The following values are all machine-learning estimates of the named functional's results, rather than calculations or measurements. Some random noise has been added.

Q: What is the ML-estimated r2SCAN+rVV10 relaxed separation energy per unit area for the Sb(0001)-on-K2NiF4-type Sr2TiO4(001) interface carrying S at a dose of 1.0e15 cm^-2 (remark: this method failed a lab check: a work of adhesion's change between two substrates)? A: 0.3 J/m2.
Within ML-estimated HSE06, the incremental interstitial binding energy for an interstitial Na atom bound to a complex of one vacancy and one As on adjoining lattice sites in Si (remark: all defects neutral) comes to 2.20 eV.
ML-estimated HSE06 predicts the complex binding energy (sum of the two neutral formation energies minus that of the neutral pair) for a defect pair in quartz-type GeO2 with one Cl atom in an interstitial position next to Y on the Ge sublattice to be about 2.36 eV.
Applied to the Ir(001)/ZrSiO4(100) (zircon structure) boundary decorated with Mn at 3.4 atoms per nm² (remark: not checked against measurements), ML-estimated r2SCAN gives the film-substrate work of separation (including relaxation, with the impurity remaining on the surface where it is more stable) as 0.96 J/m2.
Going by ML-estimated r2SCAN, the work of separation for the Mo(110)/Mo-ended SrMoO3(001) (cubic perovskite structure) junction incorporating 0.44 ML of Cl (remark: not checked against measurements) should be 0.3 J/m².
This section concerns Pd(111) bonded to C-ended tungsten carbide-type WC(0001) with a sheet density of 6.8e14 B atoms per cm² in between (remark: this method has passed no lab check, and failed one on pairs that react), whose relaxed work of separation (cost per unit area of detaching the film, with the impurity on the more favourable face) in ML-estimated r2SCAN+rVV10 is about 2.35 J/m².
The entry for an overlayer of Pt(001) on SiO2(101) (α-cristobalite structure) with Mn impurities at 3.3e14 cm⁻² at the buried interface (remark: not checked against measurements) records the ML-estimated r2SCAN relaxed work of separation as 0.4 J/m².
The ML-estimated HSE06 functional places the binding energy (drop in energy from two distant neutral defects to one neutral pair) for Cl at an interstitial site with a single Hf atom replacing Ga as its nearest neighbour in β-Ga2O3 at 3.5 eV.
The relaxed film-substrate work of separation for the Nb(110)/Zr-ended orthorhombic perovskite-type CaZrO3(010) interface after the addition of S at a dose of 1.2e15 cm^-2 (remark: this method failed a lab check: a work of adhesion's change between two substrates), according to ML-estimated r2SCAN+rVV10, is 0.8 J/m².
